Task: estimate the ML-r2SCAN+U result for Zn4Ta2O9 (Cc).
Answer: effective mass of a hole (m*h) 3.5 m0

Task: estimate the ML-HSE06 with spin–orbit coupling result for the InAlP (In content 87.5%)/SiGe (Ge content 75%) heterojunction, coherently strained to (001)-oriented GaAs (remark: this method failed a lab check).
Answer: valence band discontinuity ΔEv (positive if higher in In0.875Al0.125P) -0.74 eV

Q: What does ML-r2SCAN give for RbLi4Ag3F12 (Im-3)?
A: The plasma frequency is 0.61 eV.

Task: estimate the ML-r2SCAN result for ordered Zn7Ga0.5Al0.5 (Fmmm).
Answer: incompressibility 81 GPa

Task: estimate the ML-r2SCAN result for Ni15Al4Sb (P4/mmm).
Answer: estimated bandgap energy 0.00 eV

Q: What does ML-r2SCAN+rVV10 give for Ca5PtAs2S (Cc)?
A: The modulus of rigidity is 29.6 GPa.

Task: estimate the ML-HSE06 result for the (010) facet of GaPSe2S2 (C2) (from the bulk band edges).
Answer: ionization energy 6.71 eV

Q: What does ML-r2SCAN give for MgCrIn2Sn2 (Cmme)?
A: The estimated bandgap energy is 0.00 eV.

Q: What does ML-r2SCAN give for the Ta/HfSiO4 interface (remark: a learned potential made the glass)?
A: The unrelaxed Wad is 2.49 J/m².

Q: What does ML-HSE06 on a learned potential's paths give for migration of the In interstitial in In6SiAs2Se14 (R-3c) (ion charge: 3, path: the easiest)?
A: The migration energy is 0.80 eV.

Q: What does ML-r2SCAN with hybrid band edges give for amorphous Hf0.8Zr0.2O2 on GaN (remark: a learned potential made the glass; this method failed a lab check)?
A: The conduction band discontinuity (Hf0.8Zr0.2O2 relative to GaN) is 1.74 eV.

Task: estimate the ML-r2SCAN result for HfMgFeCu (Cm).
Answer: plasma frequency 3.04 eV

Task: estimate the ML-r2SCAN result for VZn2Ag4Pd7Pt (P-1).
Answer: incompressibility 152 GPa

Task: estimate the ML-r2SCAN+rVV10 result for amorphous Zr37Ta21Y21Si21 oxide (remark: a learned potential made the glass).
Answer: Young's modulus (Y) 106 GPa

Q: What does ML-r2SCAN+rVV10 give for melt-quenched amorphous Al0.87Si0.08Bi0.05O1.54 (remark: a learned potential made the glass)?
A: The formation energy per atom is -3.11 eV/atom.

Task: estimate the ML-r2SCAN+rVV10 result for CaAg2GeSe3S (P1).
Answer: electron effective mass m* 0.268 m0

Task: estimate the ML-r2SCAN+U and HSE06 result for CaLaMnNbO6 (Pc).
Answer: optical dielectric constant 4.47

Q: What does ML-r2SCAN give for SrSc7Hf8N16 (R-3m)?
A: The estimated bandgap energy is 0.00 eV.

Q: What does ML-r2SCAN+rVV10 give for P63mc GaN(0001)B on C2/c Y2SiO5(10-1) (remark: this method failed a lab check)?
A: The work of separation (WoS) is 1.83 J/m².

Q: What does ML-r2SCAN with HSE06's shift give for melt-quenched amorphous Al0.34Zr0.33Si0.33O1.83 (remark: a learned potential made the glass; this method failed a lab check)?
A: The estimated optical gap E_opt from Tauc extrapolation is 5.60 eV.

Task: estimate the ML-r2SCAN+rVV10 with HSE06 band edges result for Mn2Au(001) (I4/mmm) on a Si2N2O(110) (Cmc21) substrate (remark: this method failed a lab check).
Answer: electron barrier height 3.76 eV

Task: estimate the ML-r2SCAN+rVV10 result for Ni(C2H3N)2Br2·4H2O (P21/c).
Answer: effective mass of a hole (m*h) 5.8 m0

Task: estimate the ML-r2SCAN+rVV10 result for a-Ti0.54As0.23In0.14Sb0.09 (remark: a learned potential made the glass).
Answer: mass density (ρ) 5.76 g/cm^3

Q: What does ML-r2SCAN+U give for a Vac_Cr^{0} center in Y2Cr3S4O4 (Pm) (in the chromium-rich limit)?
A: The defect formation enthalpy ΔHf is 3.58 eV.